Estimated by a model fitted to DFT

{"compound": "film of chalcopyrite MgGeP2(001) on cubic MgRh2O4(100)", "method": "ML-predicted r²SCAN+rVV10", "work of separation [J/m²]": 3.47}